Output of a DFT surrogate

When Cs3MgTaS3O3 (space group P-4) is calculated with ML-DFT-r2SCAN, the ion-clamped dielectric constant (r²SCAN) is 3.06.